Machine-learning estimates, not calculations

When a film of sodalite-type Ca4Al6O13(100) on cubic HgF2(100) is calculated with ML-estimated r2SCAN+rVV10, the separation work is 1.34 J m-2.

When a film of orthorhombic SrCaSi(101) on orthorhombic RuSb2(010) is calculated with ML-estimated r2SCAN+rVV10, the separation work is 1.6 J m-2.

When a film of tetragonal NbTe4(110) on tetragonal Y2BiO2(101) is calculated with ML-estimated r2SCAN+rVV10, the separation work is 0.99 J m-2.

When a film of CuAu-I-type MnPt(001) on hexagonal PtSn(10-11) is calculated with ML-estimated r2SCAN+rVV10, the separation work is 3.42 J m-2.

When Fm-3m HfN(100) on P42/mnm RuO2(101) is calculated with ML-estimated r2SCAN+rVV10, the separation work is 3.57 J m-2.

We ran ML-estimated r2SCAN+rVV10 on a film of rhombohedral RbTmS2(10-11) on tetragonal LaCuOSe(101) and found that its separation work is 0.83 J m-2.

We ran ML-estimated r2SCAN+rVV10 on a film of tetragonal SrMoO4(001) on cubic SrTiO3(100) and found that its separation work is 1.25 J m-2.

When a film of cubic NbC(100) on CsCl-type HoRh(100) is calculated with ML-estimated r2SCAN+rVV10, the separation work is 3.19 J m-2.

We ran ML-estimated r2SCAN+rVV10 on a film of orthorhombic PtSi(101) on monoclinic NbAs2(001) and found that its separation work is 2.8 J m-2.

We ran ML-estimated r2SCAN+rVV10 on CuAu(101) on top of TiO2-ended BaTiO3(001) (remark: this method failed a lab check: a work of adhesion's change between two substrates) and found that its ideal work of separation (W_sep) is 1.19 J m-2.

When P63/mmc Ti(10-10) on P4/mmm MnIr(101) is calculated with ML-estimated r2SCAN+rVV10, the separation work is 4.68 J m-2.

We ran ML-estimated r2SCAN+rVV10 on a film of cubic ScPt(111) on cubic Na2S(111) (remark: this method failed a lab check: work of separation) and found that its separation work is 1.38 J m-2.

We ran ML-estimated r2SCAN+rVV10 on Fe(110) on Ta2Si(112) (CuAl2 structure) (remark: this method has passed no lab check, and failed one on pairs that react) and found that its ideal work of separation (W_sep) is 4.38 J m-2.

We ran ML-estimated r2SCAN+rVV10 on Ccce AuSn4(001) on Fm-3m Yb(111) and found that its separation work is 2.14 J m-2.

We ran ML-estimated r2SCAN+rVV10 on I4/mmm HfH2(112) on F-43m SiC(110) (remark: this method failed a lab check: work of separation) and found that its separation work is 2.54 J m-2.

We ran ML-estimated r2SCAN+rVV10 on Fd-3m YRh2(100) on R-3m CdCN2(01-12) (remark: this method failed a lab check: work of separation) and found that its separation work is 1.62 J m-2.